Neural-network predictions for possibly hypothetical materials (not simulated directly):

Y2NdNaP4O16 in C2, no. 5 was studied in ML-DFT-HSE06 (remark: 4f levels left out), where its estimated bandgap equals 6.45 eV.
Within ML-r²SCAN on a learned potential's paths, Au vacancy migration in ZnAu2Ba3 in P4/mmm, no. 123 (path: the easiest) is found to have a diffusion barrier of 0.91 eV.
C on the O site (C_O) in K2BaO2 in I4_1/amd, no. 141 was studied in ML-r²SCAN with HSE06 band edges (remark: further charges may be stable), where its ε(1−/0) − E_v equals 2.96 eV.
The H interstitial (H_i) in RhBiSe in P2_13, no. 198 was studied in ML-DD-RSH-CAM (remark: further charges may be stable), where its ε(0/1+) − E_v equals 0.59 eV.
Ba8MgNi7F32 in P1 was studied in ML-PBEsol+U (remark: without LO-TO splitting), where its maximum zone-center phonon frequency (no LO-TO splitting) equals 517 1/cm.
Within ML-RPBE, the Ni7Ru9 (110) surface in Pm-3m, no. 221 is found to have a RPBE adsorption energy of C of 1.28 eV.
crystalline Fe3Al on amorphous HfO2 with 4.5 O/nm² between them was studied in ML-DFT-r2SCAN (remark: a learned potential made the glass), where its unrelaxed work of adhesion equals 2.88 J m⁻².
Li8P2Se in R-3m, no. 166 was studied in ML-DFT-HSE06, where its estimated bandgap equals 2.03 eV.
Within ML-DFT-r2SCAN, GdSH in P4/nmm, no. 129 is found to have a hole effective mass m_h* of 0.49 m_0.
Cr6Ga3Si7Te2 in I-4m2 was studied in ML-r²SCAN+rVV10, where its enthalpy of formation equals -0.12 eV per atom.
InCd6Se2S5 in Pmn2_1, no. 31 was studied in ML-r²SCAN+rVV10, where its average lattice thermal conductivity κ_L at 300 K without isotope scattering (Boltzmann transport equation, r2SCAN) equals 2.55 W/mK.
NiMnTeO6 in P42nm was studied in ML-r²SCAN+U (remark: without LO-TO splitting), where its maximum zone-center phonon frequency (no LO-TO splitting) equals 760 1/cm.
the Ba2NH (10-11) surface in R-3m, no. 166 (from the bulk band edges) was studied in ML-DFT-HSE06, where its ionization potential (IP) equals 2.41 eV.
the CaS(100)/SrTe(100) heterojunction was studied in ML-r²SCAN+rVV10 with HSE06 band edges, where its VBO (CaS relative to SrTe) equals -1.06 eV.
Na3InF6 in R-3 was studied in ML-DFT-HSE06, where its estimated bandgap equals 7.49 eV.
W with Tl in solid solution (600 K) was studied in ML-DFT-r2SCAN, where its grain boundary segregation free energy equals -1.89 eV.